Surrogate-model predictions

When the 1NN complex of an interstitial Co atom with one Cd atom in place of a host Y atom in bixbyite Y2O3 is calculated with estimated HSE06, the equilibrium binding energy at mid-gap is 0.76 eV.
When the Sn_C-Ni_i complex in C (Fd-3m) is calculated with ML-estimated HSE06, the binding energy for Sn_C(0) + Ni_i(-1) → Sn_C–Ni_i(-1) is 1.01 eV.
When the Li_La-Na_i pair in hexagonal La2O3 is calculated with ML-estimated HSE06 (remark: shallow levels aren't counted), the +1/-1 level relative to the VBM is 1.16 eV.
When the F_i defect and the Sb-on-Zn substitution side by side in zinc-blende ZnTe is calculated with surrogate HSE06 (remark: shallow levels aren't counted), the 0/-1 level relative to the VBM is 1.64 eV.
We ran estimated HSE06 on Ta on interstitial sites in charge state +1 in zinc-blende GaAs and found that its migration barrier is 1.64 eV.
When Te migration by the vacancy mechanism in Al2O3 (R-3c) (corundum, on O's site, paired with a vacancy of O, charge 0) is calculated with ML-estimated r2SCAN, the hopping barrier for long-range diffusion is 5.14 eV.
We ran surrogate HSE06 on a complex of the Cr_i defect and an extra Li atom between lattice sites at nearest-neighbour separation in wurtzite ZnO (P63mc) and found that its pair binding energy for a Fermi level at the valence band's top is -1.19 eV.
We ran ML-HSE06 on La on the Hf site next to Nb at a Hf site in polar orthorhombic HfO2 (remark: shallow levels aren't counted) and found that its thermodynamic +2/+1 level above the valence band is 0.45 eV.
We ran estimated HSE06 on a complex of Be on the Si sublattice and one S atom in place of a host O atom at nearest-neighbour separation in alpha-quartz SiO2 and found that its binding energy (positive if they attract) (Be_Si(+1) + S_O(+2) → Be_Si–S_O(+3)) is 6.73 eV.
When a complex of interstitial O and the Ga-on-Zr substitution at nearest-neighbour separation in monoclinic ZrO2 is calculated with ML-HSE06, the binding energy with the Fermi level at the conduction band's bottom is 0.01 eV.
We ran ML-HSE06 on the Zn_Ti-Cr_i pair in rutile TiO2 (remark: shallow levels aren't counted) and found that its +1/0 level relative to the VBM is 1.86 eV.
When a pair made of a beryllium atom occupying a gallium lattice site and interstitial vanadium in beta-Ga2O3 (No. 12) is calculated with ML-predicted HSE06 (remark: shallow levels aren't counted), the transition level ε(+/0) measured from the VBM is 3.76 eV.
When Ni on Ga's site next to interstitial Be in wurtzite GaN (P63mc) is calculated with ML-HSE06, the pair binding energy for a Fermi level at the conduction band's bottom is 1.5 eV.
We ran estimated HSE06 on the Al_C-In_Si complex in 3C-SiC and found that its energy released by the reaction Al_C(+1) + In_Si(-1) → Al_C–In_Si(0) is 1.16 eV.
When Sc hopping via vacancies in CaF2 (Fm-3m) (fluorite-type, on Ca's site, paired with a vacancy of Ca, charge -1) is calculated with ML-predicted r2SCAN, the hopping barrier for long-range diffusion is 2.43 eV.
When W(i) in the -1 charge state in Si (diamond-cubic) is calculated with ML-predicted r2SCAN, the kinetic barrier to long-range diffusion is 1.35 eV.
We ran surrogate HSE06 on W_int carrying total charge +2 in Y3Al5O12 (Ia-3d) (garnet) and found that its diffusion barrier is 1.42 eV.
We ran estimated HSE06 on As on Al's site next to interstitial Li in wurtzite AlN (remark: shallow levels aren't counted) and found that its +3/+1 thermodynamic level (from VBM) is 2.36 eV.
When the Zn_Ga-Zn_Ga complex in zinc-blende GaP is calculated with estimated HSE06, the binding energy in the neutral charge state is 0.04 eV.
When interstitial Li as a nearest neighbour of Lu on the Mg sublattice in B1 MgO is calculated with surrogate HSE06, the E_B (neutral) is 0.55 eV.
When a nearest-neighbor pair of a Nb atom occupying a Mo site and substitutional B on the Mo sublattice in bulk 2H-MoS2 is calculated with estimated HSE06, the pair binding energy (B_Mo(0) + Nb_Mo(-1) → B_Mo–Nb_Mo(-1)) is 0.14 eV.
When a V_In vacancy paired with a Cu_i interstitial in zinc-blende InP (F-43m) is calculated with estimated HSE06, the binding energy evaluated at mid-gap is 1.53 eV.
We ran surrogate HSE06 on the 1NN complex of a single Li interstitial with substitutional P on the Si site in zinc-blende SiGe (an ordered alloy) (remark: shallow levels aren't counted) and found that its (+2/0) level measured from the valence band maximum is 0.82 eV.
We ran estimated HSE06 on one Fe atom in an interstitial position next to the Hf-on-Al substitution in rhombohedral LaAlO3 and found that its binding energy, neutral complex from neutral partners is 0.3 eV.